ML estimates for materials that may not exist (not simulated directly)

When Ga/N-terminated diamond(110) is calculated with ML-r2SCAN with HSE06 band edges (remark: this method failed a lab check), the electron barrier is 2.49 eV.
When the junction between Sr0.5Pb0.5TiO3 and LaScO3 grown on La0.5Y0.5Sc0.75Lu0.25O3(001) is calculated with an ML model of a dielectric-dependent hybrid + spin-orbit coupling (remark: this method failed a lab check), the hole barrier from the first layer into the second is 0.98 eV.
When NpIH2 in Cmcm is calculated with ML-r2SCAN+rVV10, the electron effective mass is 2.37 m_e.
We ran ML-r2SCAN+rVV10 on the 1L-TiS3/NiSi2(111) interface and found that its unrelaxed work of separation is 0.62 J/m².
We ran ML-HSE06 hybrid DFT on the (1 0 0) facet of SnTl2O4 in Ama2 (from the bulk band edges) and found that its ionization potential is 6.31 eV.
We ran ML-r2SCAN+rVV10 on the (11-20) facet of GdGe26Si26Sb in R3m (from the bulk band edges) and found that its ionization potential is 4.83 eV.
When W(110) on ZrO2(−111) (baddeleyite structure) is calculated with ML-r2SCAN+rVV10 with HSE06 band edges, the electron barrier is 1.48 eV.
We ran ML-r2SCAN meta-GGA on Bi12BO20 in I23 and found that its resistivity at 300 K is 113 μΩ cm.